{"formula": "hexagonal Tc3Ni", "sg": "P63/mmc", "case": "(10-12) slab", "xc": "an ML model of the study of adsorption in HSE06+D4 (starting from r2SCAN's structures)", "CO adsorption energy (HSE06+D4) [eV]": -2.5}
{"formula": "In0.6875Ga0.3125As/In0.125Al0.625Ga0.25As0.5Sb0.5 on InAs(001)", "xc": "ML-HSE06+SOC", "remark": "this method failed a lab check", "hole barrier from In0.6875Ga0.3125As into In0.125Al0.625Ga0.25As0.5Sb0.5 [eV]": -0.1}
{"formula": "Co(0001) on YTaO4(−111) (M′-fergusonite structure)", "xc": "ML-r2SCAN+rVV10 with HSE06 band edges", "n-SBH [eV]": 1.9}
{"formula": "cubic Ag3TaPo4", "sg": "P-43m", "case": "interstitial Ag (Ag_i)", "xc": "ML-DD-RSH-CAM", "remark": "further charges may be stable", "charge-state transition level (+/0) referenced to the VBM [eV]": 1.4}